Values estimated by a neural network for known or invented materials (not calculations).

ML-r²SCAN+U gives YNiF6(3 0 -1) surface (space group P-1) a VBM depth below vacuum of 8.86 eV.
ML-r2SCAN predicts that largely disordered Hf3La on amorphous HfO2 (remark: a learned potential made the glass; this method failed a lab check) has an effective metal work function of 3.38 eV.
ML-r2SCAN predicts that Ru3Ga (space group Pm-3m) has a K0 of 261 GPa.
an ML model of a learned potential predicts that amorphous 81SiO2–13.7Y2O3–5.4Sc2O3 (mol%) has a dens. of 3.01 g/cm3.
ML-r2SCAN gives Na2Pd3B (space group P6/mmm) a shear modulus of 35.5 GPa.
ML-r²SCAN+rVV10 gives MgMn3S4 (space group P-4m2) (at 300 K) an isotope-pure lattice thermal conductivity (LTC) of 14.7 W/(m·K).
ML-r2SCAN gives Hf2AlGe4H2C (space group Fm-3m) a bulk resistivity at room temperature of 37.7 uOhm cm.
an ML model of a dielectric-dependent hybrid with spin–orbit coupling gives SrZr0.75Ti0.25O3/KTaO3 on BiInO3(001) (remark: this method failed a lab check) a hole barrier from SrZr0.75Ti0.25O3 into KTaO3 of -0.29 eV.
ML-r2SCAN predicts that a crystalline HfS gate electrode on a-Al2O3, with 4.5 O/nm² at the interface (remark: a learned potential made the glass) has a work per unit area to separate the interface without relaxation of 3.69 J/m².
ML-RPBE gives YMg2Au2Ga2(02-21) surface (space group R-3m) a ΔE_H (RPBE) of -0.16 eV.
ML-r²SCAN+rVV10 gives RbKCuP (space group Pbcm) a ΔEf of -0.40 eV per atom.
ML-r2SCAN predicts that Fr3IO5 (space group Cmcm) has an electron effective mass of 0.52 m₀.
ML-r2SCAN predicts that (Zr,Mg)Ox-inserted amorphous SiO2/HfO2 (inserted cations: 75% Zr, 25% Mg) (remark: a learned potential made the glass; this method failed a lab check; the HfO2 is largely crystalline) has a threshold voltage shift ΔVth of -0.137 V.
ML-r2SCAN gives amorphous Y0.4Si0.36Sc0.24O1.081N0.4 (remark: a learned potential made the glass) an energy of formation of -2.91 eV per atom.
ML-HSE06 predicts that NiGeO3(1 0 0) surface (space group I2_13) (from the bulk band edges) has a VBM depth below vacuum of 8.58 eV.
ML-r²SCAN with HSE06 band edges gives Sn on Zn's site in Ca3ZnO4 (space group P2/m) (remark: further charges may be stable) a donor level (1+/0) above Ev of 3.14 eV.
ML-HSE06 gives a zinc vacancy (VZn) in ZnMn3O6 (space group P-1) (remark: further charges may be stable) an acceptor level (0/1−) above Ev of 0.71 eV.
ML-r2SCAN gives Ir3Sb (space group I4/mcm) a direction-averaged coefficient of linear thermal expansion (CLTE) at room temperature of 8.3 10⁻⁶/K.
ML-r2SCAN gives ZrTaIr2 (space group Fm-3m) a shear modulus of 38.3 GPa.
ML-r2SCAN predicts that Ba2YZr4Zn2SnAu6 (space group R-3m) has a plasma energy ħω_p of 2.38 eV.
ML-r2SCAN predicts that Zr2Zn24Ir2Pt (space group Aem2) has a ΔEf of -0.25 eV per atom.
ML-r²SCANh gives Tl2Cu2ZrS4 (space group C2/m) a static dielectric constant ε0 of 38.7.
ML-HSE06 predicts that Sc2MnSbSe4 (space group P-3m1) has a ΔEf of -1.35 eV per atom.
ML-PBEsol predicts that Ti12Ga5C6As (space group P-6m2) has a shear modulus of 110 GPa.